Approximate values from a learned model for materials that may not exist:

| crystal | theory | remark | Young contact angle θY [°] |
|---|---|---|---|
| NiAl(110) on top of SiC(11−20) (4H structure) | ML-r2SCAN+rVV10 | this method failed a lab check | 76 |
| Pt(001) on SnO2(110) (rutile structure) | ML-r2SCAN+rVV10 | this method failed a lab check | 108 |
| Bi(0001) on top of MoO3(100) (molybdite type) | ML-r2SCAN+rVV10 | this method failed a lab check | 65 |
| Cr(110) on top of Ta-terminated Ta2B(001) (CuAl2 type) | ML-r2SCAN+rVV10 | this method failed a lab check | 60 |
| Os(0001) on top of NbN(001) (rock salt type) | ML-r2SCAN+rVV10 | this method failed a lab check | 94 |
| Pt3Sn(111) on top of CoSi(001) (FeSi type) | ML-r2SCAN+rVV10 | this method failed a lab check | 23 |
| Ta(110) on top of LiTaO3(10−10) (lithium niobate type) | ML-r2SCAN+rVV10 | this method failed a lab check | 104 |
| Cu3Au(111) on top of ZrO2(111) (baddeleyite structure) | ML-r2SCAN+rVV10 | this method failed a lab check | 117 |
| Re(0001) on top of BaO-terminated BaZrO3(001) (cubic perovskite type) | ML-r2SCAN+rVV10 | this method failed a lab check | 137 |
| Fe(110) on NbB(111) (CrB structure) | ML-r2SCAN+rVV10 | this method failed a lab check | 53 |
| K(110) on top of LiTaO3(10−10) (lithium niobate type) | ML-r2SCAN+rVV10 | this method failed a lab check | 0 |
| Ca(111) on LaGaO3(120) (orthorhombic perovskite structure) | ML-r2SCAN+rVV10 | this method failed a lab check | 0 |
| Ta(110) on top of YAlO3(010) (orthorhombic perovskite type) | ML-r2SCAN+rVV10 | this method failed a lab check | 91 |
| Y(0001) on top of N-terminated Ta2N(−12−11) (ε-Fe2N type) | ML-r2SCAN+rVV10 | this method failed a lab check | 0 |
| Ni(111) on top of Li2O(111) (antifluorite type) | ML-r2SCAN+rVV10 | this method failed a lab check | 135 |
| La(001) on NaF(001) (rock salt structure) | ML-r2SCAN+rVV10 | this method failed a lab check | 122 |